Estimated by a model fitted to DFT

At the estimated hybrid DFT (HSE06) level, the F–K complex (F_O–K_i) in monoclinic HfO2 (P21/c) shows a pair binding energy (Fermi energy at mid-gap, > 0 is attractive) of -0.14 eV.
At the ML-predicted DFT (r2SCAN) level, Au interstitial migration in InP (F-43m) (zinc-blende, -1 charge state) shows a migration barrier of 0.74 eV.
According to estimated hybrid DFT (HSE06), the Cd–Li complex (Cd_In–Li_i) in bixbyite In2O3 (Ia-3) (remark: shallow levels aren't counted) has a (2+/1+) CTL below the CBM of 2.48 eV.
According to ML-estimated hybrid DFT (HSE06), the Cl–Si complex (Cl_O–Si_Zn) in wurtzite ZnO (P63mc) has a pair binding energy (neutral pair from neutral constituents, > 0 is attractive) of -1.72 eV.
At the ML-estimated hybrid DFT (HSE06) level, the Li–H complex (Li_Ga–H_i) in zinc-blende GaAs (F-43m) shows a pair binding energy (Li_Ga¹⁻ + H_i¹⁺ ⇌ (Li_Ga-H_i)⁰, > 0 is attractive) of 1.1 eV.
According to ML-predicted hybrid DFT (HSE06), a Fe-on-Ce substitution adjacent to an interstitial vanadium atom in ceria (CeO2) has a pair binding energy (Fe_Ce¹⁻ + vanadium_i²⁺ ⇌ (Fe_Ce-vanadium_i)¹⁺, > 0 is attractive) of 2.04 eV.
According to ML-estimated DFT (r2SCAN), Fe migration by the interstitial mechanism in InGaAs2 (P-4m2) (ordered zinc-blende, charge 0) has a migration barrier of 0.33 eV.
According to estimated hybrid DFT (HSE06), the Mg–Fe complex (Mg_Si–Fe_i) in quartz (SiO2) (P3221) (remark: shallow levels aren't counted) has a (0/1-) CTL above the VBM of 3.12 eV.
According to ML-predicted hybrid DFT (HSE06), an interstitial vanadium atom adjacent to an interstitial vanadium atom in diamond cubic Si (Fd-3m) has a pair binding energy (vanadium_i⁰ + vanadium_i⁰ ⇌ (vanadium_i-vanadium_i)⁰, > 0 is attractive) of 1.5 eV.
According to ML-estimated hybrid DFT (HSE06), the Ag–Cl complex (Ag_Ga–Cl_O) in beta-Ga2O3 (C2/m) has a pair binding energy (neutral pair from neutral constituents, > 0 is attractive) of 3.74 eV.
According to ML-hybrid DFT (HSE06), the F–Re complex (F_Si–Re_C) in 4H-SiC (P63mc) (remark: shallow levels aren't counted) has a (0/1-) CTL above the VBM of 2.56 eV.
According to ML-hybrid DFT (HSE06), the I–Li complex (I_N–Li_i) in β-Si3N4 has a pair binding energy (Fermi energy at the valence band edge, > 0 is attractive) of -0.92 eV.
At the ML-estimated hybrid DFT (HSE06) level, B on Ga's site next to Ca on In's site in InGaZnO4 (P2/m) (an ordered alloy) (remark: shallow levels aren't counted) shows a (0/1-) CTL below the CBM of 2.21 eV.
At the ML-hybrid DFT (HSE06) level, the Li–S complex (Li_Al–S_O) in alpha-Al2O3 shows a pair binding energy (Li_Al⁰ + S_O²⁺ ⇌ (Li_Al-S_O)²⁺, > 0 is attractive) of 4.31 eV.
At the ML-estimated hybrid DFT (HSE06) level, Mo on Ga's site next to Sc on Ga's site in wurtzite GaN (P63mc) shows a pair binding energy (Mo_Ga²⁺ + Sc_Ga⁰ ⇌ (Mo_Ga-Sc_Ga)²⁺, > 0 is attractive) of 0.11 eV.
According to estimated hybrid DFT (HSE06), the C–vacancy complex (C_F–V_Ca) in cubic CaF2 (remark: shallow levels aren't counted) has a (3+/1+) CTL above the VBM of 3.66 eV.
At the ML-predicted hybrid DFT (HSE06) level, the Mo–C complex (Mo_Al–C_i) in w-AlN shows a pair binding energy (Mo_Al⁰ + C_i²⁻ ⇌ (Mo_Al-C_i)²⁻, > 0 is attractive) of 1.74 eV.
At the surrogate hybrid DFT (HSE06) level, Sn on Zn's site next to interstitial Cl in ZnTe (F-43m) (remark: shallow levels aren't counted) shows a (1+/1-) CTL above the VBM of 1.27 eV.
At the ML-estimated hybrid DFT (HSE06) level, the C–S complex (C_O–S_O) in ordered Hf0.5Zr0.5O2 (Pc) (an ordered alloy) shows a pair binding energy (neutral pair from neutral constituents, > 0 is attractive) of 1.56 eV.
According to ML-hybrid DFT (HSE06), the Ba–Mo complex (Ba_Zr–Mo_Zr) in monoclinic ZrO2 (P21/c) (remark: shallow levels aren't counted) has a (3+/2+) CTL above the VBM of 0.27 eV.
According to estimated hybrid DFT (HSE06), the Sr–vacancy complex (Sr_Ge–V_Ge) in rutile GeO2 (P42/mnm) (remark: shallow levels aren't counted) has a (2-/4-) CTL above the VBM of 2.43 eV.
According to ML-predicted hybrid DFT (HSE06), the Bi–O complex (Bi_C–O_C) in diamond (C) has a pair binding energy (Bi_C¹⁻ + O_C⁰ ⇌ (Bi_C-O_C)¹⁻, > 0 is attractive) of 5.47 eV.
According to estimated hybrid DFT (HSE06), a vacancy of Si next to interstitial Ni in Si2N2O (Cmc21) (remark: shallow levels aren't counted) has a (0/1-) CTL above the VBM of 2.05 eV.
At the ML-DFT (r2SCAN) level, vacancy-assisted diffusion of substitutional Be on Y sites in YOF (R-3m) (rhombohedral, -4 charge state) shows a migration barrier of 2.35 eV.
According to ML-DFT (r2SCAN), I migration by the vacancy mechanism in YF3 (Pnma) (orthorhombic, on F's site, paired with a vacancy of F, charge +1) has a migration barrier of 1.68 eV.
According to ML-hybrid DFT (HSE06), Cu on Ga's site next to interstitial H in zinc-blende GaP (F-43m) has a pair binding energy (neutral pair from neutral constituents, > 0 is attractive) of 2.57 eV.
According to surrogate hybrid DFT (HSE06), Hf migration by the interstitial mechanism in SnO (P4/nmm) (tetragonal, charge +4) has a migration barrier of 1.23 eV.
According to ML-hybrid DFT (HSE06), the W–Cu complex (W_Zn–Cu_i) in zinc-blende ZnSe (F-43m) has a pair binding energy (W_Zn⁰ + Cu_i¹⁻ ⇌ (W_Zn-Cu_i)¹⁻, > 0 is attractive) of 0.75 eV.
According to ML-DFT (r2SCAN), I migration by the vacancy mechanism in ZrSiO4 (I41/amd) (zircon-type, on O's site, paired with a vacancy of O, charge +3) has a migration barrier of 3.11 eV.
At the surrogate hybrid DFT (HSE06) level, the Al–Be complex (Al_Ge–Be_Ge) in diamond-cubic Ge shows a pair binding energy (Al_Ge¹⁻ + Be_Ge²⁻ + h⁺ ⇌ (Al_Ge-Be_Ge)²⁻, > 0 is attractive) of -0.45 eV.
According to ML-estimated hybrid DFT (HSE06), N interstitial migration in BAs (F-43m) (zinc-blende, +3 charge state) has a migration barrier of 1.83 eV.
According to ML-predicted hybrid DFT (HSE06), Nb on Hf's site next to interstitial Fe in HfSiO4 (I41/amd) has a pair binding energy (Nb_Hf⁰ + Fe_i¹⁺ ⇌ (Nb_Hf-Fe_i)¹⁺, > 0 is attractive) of 0.7 eV.